trigonal MgBr$_{2}$(0001)/cubic CoAl$_{2}$O$_{4}$(111) heterointerface by ML-r2SCAN+rVV10 with HSE06 band edges => E$_{v}$(MgBr$_{2}$) - E$_{v}$(CoAl$_{2}$O$_{4}$) -1.63 eV
Hf$_{5}$Si$_{3}$N (11$\bar{2}$2) surface (P6$_{3}$/mcm) by an ML model of the study of adsorption in HSE06+D4 (starting from r2SCAN's structures) => energy of adsorption of CO from the D4-corrected HSE06 hybrid functional -2.78 eV
cubic CaO(100)/cubic C(100) heterointerface by ML-r2SCAN+rVV10 with HSE06 band edges => E$_{v}$(CaO) - E$_{v}$(C) -0.09 eV
H in Pt at 800 K by ML-DFT (r2SCAN) => free energy of solute segregation to grain boundaries -0.12 eV
amorphous Si88Lu8Sr4 oxynitride with 50% N by ML-r2SCAN+rVV10 (remark: a learned potential made the glass) => density ρ 3.32 g/cm^3
a-Si$_{0.95}$Al$_{0.05}$O$_{x}$N$_{y}$ (N/(N+O) = 0.63) by ML-r2SCAN+rVV10 (remark: a learned potential made the glass) => density ρ 2.86 g/cm^3
interface of β-Ga$_{1.25}$Al$_{0.75}$O$_{3}$ with β-In$_{0.25}$Al$_{0.75}$GaO$_{3}$ on β-Al$_{1.5}$Ga$_{0.5}$O$_{3}$(010) by an ML model of a dielectric-dependent hybrid with spin–orbit coupling (remark: this method failed a lab check) => E$_{v}$(β-Al$_{0.75}$Ga$_{1.25}$O$_{3}$) - E$_{v}$(β-Al$_{0.75}$In$_{0.25}$GaO$_{3}$) -0.05 eV
β-Al0.25Ga1.75O3/β-Al1.25In0.25Ga0.5O3 on β-Al0.75In0.25GaO3(001) by an ML model of a dielectric-dependent hybrid with spin–orbit coupling (remark: this method failed a lab check) => E$_{c}$(β-Al$_{1.25}$In$_{0.25}$Ga$_{0.5}$O$_{3}$) - E$_{c}$(β-Al$_{0.25}$Ga$_{1.75}$O$_{3}$) 0.47 eV